# Output of a DFT surrogate for possibly hypothetical materials (not first-principles results)

Formula & Symmetry & System & Method & Remark & Transition level above valence band (0/-1) [eV] \\
\hline
Sr$_{3}$Al$_{2}$As$_{4}$ & C2/c, monoclinic & Al interstitial & ML-r2SCAN with HSE06 band edges & further charges may be stable & 1.46 \\
ordered W$_{0.5}$Mo$_{0.5}$Se$_{2}$ & Cmm2, orthorhombic & W-site Nb & ML-r2SCAN+rVV10 with HSE06 band edges & further charges may be stable & 0.08 \\
barium carbonate & Pmmn, orthorhombic & O-site Cl & ML-r2SCAN with HSE06 band edges & further charges may be stable & 3.78 \\
AuSeO$_{3}$ & P$\bar{1}$, triclinic & O-site Cl & ML-HSE06 hybrid DFT & further charges may be stable & 2.01 \\
In$_{2}$TeS$_{2}$ & P4$_{2}$/mbc, tetragonal & Te interstitial & ML-r2SCAN+rVV10 with HSE06 band edges & further charges may be stable & 1.88 \\
barium hexathiohypodiphosphate & P2$_{1}$/c, monoclinic & S-site N & ML-HSE06 hybrid DFT & further charges may be stable & 1.30 \\
Ag$_{2}$BeSnSe$_{4}$ & I$\bar{4}$, tetragonal & Se-site N & ML-r2SCAN+rVV10 with HSE06 band edges & further charges may be stable & 0.17 \\
Sr$_{2}$GaSiP & P2$_{1}$/m, monoclinic & Si-site N & ML-r2SCAN+rVV10 with HSE06 band edges & further charges may be stable & 0.38 \\
Sb$_{2}$S$_{6}$O$_{21}$ & P$\bar{1}$, triclinic & O-site N & ML-HSE06 hybrid DFT & further charges may be stable & 1.46 \\
emplectite (BiCuS$_{2}$) & - & antisite Bi on the S sublattice & ML-r2SCAN+rVV10 with HSE06 band edges & further charges may be stable & 0.41 \\
RaY2Ge2O7F2 & P-1, triclinic & point defect Fe_Y & ML-r2SCAN with HSE06 band edges & further charges may be stable & 3.43 \\
ordered Hf$_{0.5}$Ti$_{0.5}$O$_{2}$ & P$\bar{1}$, triclinic & Ti-site Al & ML-r2SCAN with HSE06 band edges & further charges may be stable & 1.13 \\
distrontium germanide & Pnma, orthorhombic & Sr-site vacancy & ML-r2SCAN with HSE06 band edges & further charges may be stable & 0.01 \\
AgGaTeS & Cc, monoclinic & S-site vacancy & ML-DD-RSH-CAM & further charges may be stable & 1.39 \\
aluminum oxide & R$\bar{3}$c, rhombohedral & Al-site Ni & ML-HSE06 hybrid DFT & further charges may be stable & 2.07 \\
tin(IV) selenide & P$\bar{3}$m1, trigonal & Sn-site Nb & ML-r2SCAN+rVV10 with HSE06 band edges & further charges may be stable & 1.26 \\
Tb$_{3}$CuSiS$_{7}$ & P6$_{3}$, hexagonal & Tb-site vacancy & ML-r2SCAN with HSE06 band edges & further charges may be stable; 4f levels left out & 0.60 \\
Sr$_{3}$As$_{4}$ & Fdd2, orthorhombic & As-site C & ML-r2SCAN+rVV10 with HSE06 band edges & further charges may be stable & 0.98 \\
MgSnAsP & I2$_{1}$2$_{1}$2$_{1}$, orthorhombic & As-site C & ML-DD-RSH-CAM & further charges may be stable & 0.22 \\
Ba$_{4}$SrZnCl$_{12}$ & Fm$\bar{3}$m, cubic & Cl-site vacancy & ML-r2SCAN+rVV10 with HSE06 band edges & further charges may be stable & 4.75 \\
Al$_{2}$Si$_{2}$O$_{7}$ & Fd$\bar{3}$m, cubic & O interstitial & ML-r2SCAN with HSE06 band edges & further charges may be stable & 3.16 \\
ordered GaSb$_{0.5}$As$_{0.5}$ & I$\bar{4}$2d, tetragonal & As-site vacancy & ML-r2SCAN+rVV10 with HSE06 band edges & further charges may be stable & 0.46 \\
BiBeSiBO6 & Pca21 & Bi vacancy & ML-HSE06 hybrid DFT & further charges may be stable & 1.24 \\
Zn$_{4}$Co$_{8}$Te$_{2}$SeO$_{9}$ & R$\bar{3}$c, rhombohedral & O-site vacancy & ML-DD-RSH-CAM & further charges may be stable & 2.17 \\
AgPS & P2$_{1}$/c, monoclinic & H at an interstitial site & ML-HSE06 hybrid DFT & further charges may be stable & 0.75 \\
MgZrN$_{2}$ & Pnma, orthorhombic & antisite Zr on the N sublattice & ML-r2SCAN with HSE06 band edges & further charges may be stable & 2.32 \\
BaPdTeO$_{6}$ & P312, trigonal & Te-site Al & ML-r2SCAN with HSE06 band edges & further charges may be stable & 1.32 \\
zirconium orthosilicate & I4$_{1}$/a, tetragonal & Zr-site Nb & ML-r2SCAN with HSE06 band edges & further charges may be stable & 5.56 \\
KCu$_{2}$NbSe$_{4}$ & Ama2, orthorhombic & Se-site N & ML-HSE06 hybrid DFT & further charges may be stable & 0.61 \\
Ca2Ge3O8 & C2/m & B on Ge's site & ML-HSE06 hybrid DFT & further charges may be stable & 1.42 \\
ordered GeTe$_{0.75}$S$_{0.25}$ & P2/c, monoclinic & Te-site vacancy & ML-HSE06 hybrid DFT & further charges may be stable & 0.07 \\
Mg$_{3}$Be$_{3}$TlAg$_{31}$S$_{22}$ & P$\bar{1}$, triclinic & S-site B & ML-HSE06 hybrid DFT & further charges may be stable & 0.76 \\